Estimates, from a fitted model

Each compound, then its ML-estimated Debye temperature [kelvins]
Mg$_{2}$Os$_{2}$Te$_{7}$ = 212
LaNbTiVZr = 204
cubic Hf$_{4}$Rh$_{2}$O (space group Fd$\bar{3}$m) = 180
CaPtP = 291
BiOI$_{2}$ = 127
PdC3N = 249
CaRbRu$_{4}$As$_{4}$ = 251
CaNi$_{3}$O = 354
La$_{2}$Pb = 168
TbNi₄P₂ = 433
As$_{3}$BaNi$_{5}$ = 311
As3LaRh = 299
As$_{0.5}$P$_{0.5}$Au$_{2}$ = 147
Mg$_{5}$NiGe$_{2}$ = 398
Ni$_{0.8}$Pt$_{0.2}$ = 377
LaScSi$_{3}$ = 421
Tb3Lu2Si5 = 348
Cr$_{0.8}$Ru$_{0.2}$ = 496
Ba$_{0.3}$Rb$_{0.7}$SbO$_{3}$ = 435
Mn$_{1.14}$Nb$_{1.86}$ = 374
HfTiPN$_{3}$ = 576
Ni3Ir = 395
Si$_{0.06}$Ge$_{0.94}$O$_{2}$ = 421
SiHg = 169